Values estimated by a neural network (not simulated directly):

Task: estimate the ML model of a dielectric-dependent hybrid + SOC result for the junction between K0.5Ag0.5NbO3 and AgNbO3, (001) orientation, at the in-plane lattice constant of SrTiO3 (remark: this method failed a lab check).
Answer: conduction band offset of the second layer with respect to the first layer -0.04 eV

Q: What does an ML model of a dielectric-dependent hybrid + SOC give for BaSnO3/SrHf0.5Ge0.5O3 on K0.5Na0.5Ta0.25Nb0.75O3(001) (remark: this method failed a lab check)?
A: The conduction band offset of the second layer with respect to the first layer is 3.52 eV.

Task: estimate the ML model of a dielectric-dependent hybrid + SOC result for the junction between β-Ga2O3 and β-(Al0.75Ga0.25)2O3, (001) orientation, at the in-plane lattice constant of β-Ga2O3 (remark: this method failed a lab check).
Answer: conduction band offset of the second layer with respect to the first layer 1.26 eV

Q: What does an ML model of a dielectric-dependent hybrid + SOC give for the junction between β-AlIn0.25Ga0.75O3 and β-Al0.25In0.25Ga1.5O3, (010) orientation, at the in-plane lattice constant of β-Al0.25Ga1.75O3 (remark: this method failed a lab check)?
A: The conduction band offset of the second layer with respect to the first layer is -0.64 eV.

Task: estimate the ML model of a dielectric-dependent hybrid + SOC result for the junction between PbHf0.25Sn0.75O3 and LaAl0.5Y0.5O3, (001) orientation, at the in-plane lattice constant of BaZrO3 (remark: this method failed a lab check).
Answer: conduction band offset of the second layer with respect to the first layer 2.52 eV

Q: What does an ML model of a dielectric-dependent hybrid + SOC give for the junction between LaLuO3 and SrSnO3, (001) orientation, at the in-plane lattice constant of Ba0.5Pb0.5TiO3 (remark: this method failed a lab check)?
A: The conduction band offset of the second layer with respect to the first layer is -3.30 eV.

Task: estimate the ML model of a dielectric-dependent hybrid + SOC result for KTa0.5Sb0.5O3/Sr0.5Pb0.5TiO3 on BaTiO3(001) (remark: this method failed a lab check).
Answer: conduction band offset of the second layer with respect to the first layer -0.93 eV

Task: estimate the ML model of a dielectric-dependent hybrid + SOC result for the junction between KTa0.75Sb0.25O3 and KNbO3, (001) orientation, at the in-plane lattice constant of CaHfO3 (remark: this method failed a lab check).
Answer: conduction band offset of the second layer with respect to the first layer -0.84 eV

Q: What does an ML model of a dielectric-dependent hybrid + SOC give for the junction between KNb0.25Sb0.75O3 and BaSn0.25Ti0.75O3, (001) orientation, at the in-plane lattice constant of SrTiO3 (remark: this method failed a lab check)?
A: The conduction band offset of the second layer with respect to the first layer is 0.64 eV.

Q: What does an ML model of a dielectric-dependent hybrid + SOC give for β-AlGaO3/β-Al0.75In0.25GaO3 on β-Al0.25In0.25Ga1.5O3(001) (remark: this method failed a lab check)?
A: The conduction band offset of the second layer with respect to the first layer is -0.42 eV.

Q: What does an ML model of a dielectric-dependent hybrid + SOC give for β-Al1.5In0.5O3/β-Al0.5In0.25Ga1.25O3 on β-Al0.75In0.25GaO3(010) (remark: this method failed a lab check)?
A: The conduction band offset of the second layer with respect to the first layer is -0.58 eV.

Task: estimate the ML model of a dielectric-dependent hybrid + SOC result for K0.5Na0.5SbO3/K0.5Na0.5NbO3 on KNbO3(001) (remark: this method failed a lab check).
Answer: conduction band offset of the second layer with respect to the first layer 1.49 eV